Learned estimates of DFT results for real and hypothetical materials (not calculations)

According to ML-r²SCAN, Sr2CuTeO6 (R-3) has an estimated change in the smallest direct energy gap per unit volumetric strain of 1.63 eV.